Estimates, from a fitted model

Columns: ML-estimated formation enthalpy [eV atom⁻¹]; ML-estimated Debye characteristic temperature [K]; ML-estimated atomic volume Ω [Å³]; ML-estimated volume modulus [GPa]
KEr3AsBr3O6 is -2.79 250 19.4 52
Ca6Gd2FeN7 is -1.15 407 16.9 94
GeO is -1.41 380 15.0 39.6
Ba2DyPO6 is -3.37 439 14.2 137
Ga3Se4 is -0.86 239 25 43.6
Li3FeF6 (No. 15) is -2.95 497 10.2 56
Ag6S5AsCl is -0.20 168 21 44.3
LaFe2 is 0.00 223 18.4 76